# Approximate values from a learned model

When SmTh₃Pt₁₂ (P4/mmm) is calculated with ML-DFT-r2SCAN, the modulus of rigidity is 67 GPa. When LiCaScMgO₄ (P2/m) is calculated with ML-DFT-PBEsol, the modulus of rigidity is 88 GPa. We ran ML-DFT-r2SCAN on Sc₂IrAl₃ (P-3m1) and found that its modulus of rigidity is 71 GPa. We ran ML-r2SCAN+U on LiMnH₃ (R-3) and found that its modulus of rigidity is 36.3 GPa. When LaMg₃Al₃Cu₂ (P4/mmm) is calculated with ML-DFT-r2SCAN, the modulus of rigidity is 43.6 GPa. We ran ML-r2SCAN+U on Ba₆Co₃RuO₁₂ (R32) and found that its modulus of rigidity is 46.1 GPa. We ran ML-DFT-r2SCAN on ScHf₉N₁₂ (P2/m) and found that its modulus of rigidity is 152 GPa. We ran ML-DFT-r2SCAN on PrZn₂ (Imma) and found that its modulus of rigidity is 23.5 GPa.